These calculated values have been blurred a little, so none is exact.

The value we adopt for the approximate HSE E_bind (energy cost of separating the pair) for neutral defects of As on N's site next to C on N's site in wurtzite GaN (P63mc) is about 0.5 eV.
If approximate HSE is used for a Si dopant on a Hf site adjacent to a C dopant on an O site in ordered Hf₀.₅Zr₀.₅O₂ (Pc, No. 7, ordered mixed crystal), the resulting E_bind (energy cost of separating the pair) for neutral defects is about 1.64 eV.
Going by approximate HSE, the E_bind (energy cost of separating the pair) for neutral defects for a Mg dopant on an In site adjacent to a Be dopant on an In site in InP should be -0.1 eV.
The predicted E_bind (energy cost of separating the pair) for neutral defects for the Zr vacancy adjacent to a W dopant on a Hf site in ordered Hf₀.₅Zr₀.₅O₂ (Pc, No. 7, ordered mixed crystal) (remark: v_Zr(0) can rearrange into a lower defect; the host may rearrange around v_Zr(0); v_Zr can rearrange into a lower defect; a level of W_Hf–v_Zr may be missing), using approximate HSE, is 4.80 eV.
Our approximate HSE estimate of the E_bind (energy cost of separating the pair) for neutral defects for an O dopant on a C site adjacent to a N dopant on a C site in zinc-blende SiC is -0.51 eV.
With the approximate HSE functional, the E_bind (energy cost of separating the pair) for neutral defects for a Sn dopant on a Zn site adjacent to an In dopant on a Zn site in ZnO works out to about 0.38 eV.
Going by approximate HSE, the E_bind (energy cost of separating the pair) for neutral defects for N at an interstitial site adjacent to a P dopant on a C site in 4H-SiC (remark: N_i can rearrange into a lower defect) should be 1.3 eV.
Density functional theory with approximate HSE puts the E_bind (energy cost of separating the pair) for neutral defects for Li on Be's site next to a vacancy of Be in wurtzite BeO (P63mc) (remark: Li_Be–v_Be can rearrange into a lower defect) at 1.16 eV.
In approximate HSE, the E_bind (energy cost of separating the pair) for neutral defects associated with the F vacancy adjacent to an Y dopant on a Ca site in fluorite CaF₂ is 1.68 eV.
For reference, the approximate HSE E_bind (energy cost of separating the pair) for neutral defects for a Nb dopant on a Ti site adjacent to a Ga dopant on a Ti site in rutile TiO₂ (P4₂/mnm, No. 136) (remark: sensitive to the host's soft mode) is 3.30 eV.
In the approximate HSE description of a N interstitial adjacent to a C dopant on a Ga site in GaN, the E_bind (energy cost of separating the pair) for neutral defects is about 4.77 eV.
Note on the W vacancy adjacent to the W vacancy in tungstenite (WS₂) (P6₃/mmc, No. 194): E_bind (energy cost of separating the pair) for neutral defects with approximate HSE is 2.11 eV.
With exchange and correlation described by approximate HSE, the E_bind (energy cost of separating the pair) for neutral defects for a N dopant on an O site adjacent to a N dopant on an O site in sapphire (Al₂O₃) is about 1.10 eV.
Question: For S on O's site next to interstitial H in β-Ga2O3 (C2/m), what is the E_bind (energy cost of separating the pair) for neutral defects in approximate HSE? Answer: about -0.11 eV.
[approximate HSE] The E_bind (energy cost of separating the pair) for neutral defects for Li at an interstitial site adjacent to an Al dopant on a Ga site in GaN is -0.04 eV.
